Neither calculated nor measured, every value below is a machine-learned model's estimate of what the named method would find. Some random noise has been added.

Q: What is the estimated r2SCAN+rVV10 work of separation (relaxed, with the impurity staying on whichever surface gives the lower energy) for Pt(111) deposited over 2.9e14 F atoms per square centimetre on PtCoO2(01-12) (delafossite structure) (remark: this method has passed no lab check, and failed one on pairs that react)? A: 1.51 J/m2.
Density functional theory with estimated r2SCAN puts the relaxed separation work (lower of the values for leaving the impurity on the film or on the substrate) for Re(0001) in contact with ZrO2(-111) (baddeleyite structure) across an interface containing 10.5 atoms/nm² of Cr (remark: not checked against measurements) at 2.1 J/m2.
Applied to an interface holding H impurities at 7.5e14 cm⁻² between Ni(001) and LiGaO2(010) (β-NaFeO2 structure) (remark: this method failed a lab check: a work of adhesion's change between two substrates), estimated r2SCAN+rVV10 gives the work of separation (relaxed, with the impurity staying on whichever surface gives the lower energy) as 1.54 J/m².
For a system consisting of Ag(111) on HfO2(111) (baddeleyite structure) with C at 3/4 monolayer coverage trapped beneath the film (remark: not checked against measurements), the estimated r2SCAN work of separation (relaxed, with the impurity staying on whichever surface gives the lower energy) is 0.39 J/m2.
Within estimated r2SCAN+rVV10, the relaxed work of separation (cost per unit area of detaching the film, with the impurity on the more favourable face) for the Tl(0001)-on-KBr(001) (rock salt structure) interface carrying a sheet density of 1.3e15 P atoms per cm² (remark: this method failed a lab check: a work of adhesion's change between two substrates) comes to about 0.52 J/m².
Density functional theory with estimated r2SCAN puts the relaxed work of separation for the Pd(001)/ZnO(10-10) (wurtzite structure) stack with 1/4 ML of S between the layers (remark: not checked against measurements) at about 0.4 J/m2.
The value we adopt for the estimated r2SCAN interfacial work of separation of the V(110)/K-ended KMgF3(001) (cubic perovskite structure) stack with S at a dose of 3.2e14 cm^-2 between the layers (remark: not checked against measurements) is about 0.0 J/m2.
For reference, the estimated r2SCAN work of separation (relaxed, with the impurity staying on whichever surface gives the lower energy) for La(111)/Hf-ended HfB2(0001) (aluminium diboride structure) with C at 1.33 monolayer coverage between film and substrate (remark: not checked against measurements) is 4.06 J/m2.
System: the Sn(100)/Si-ended Ti3SiC2(0001) (312 MAX structure) interface with an amount of F equivalent to 0.80 ML (remark: not checked against measurements); functional: estimated r2SCAN; interfacial work of separation (both surfaces relaxed, impurity retained by the one that binds it more strongly): 0.32 J/m2.
The predicted relaxed interfacial work of separation for K(110)/wurtzite-type GaN(10-10) with Si at 10.9 atoms per nm² between film and substrate (remark: this method failed its lab check), using estimated r2SCAN+rVV10, is 1.2 J/m².
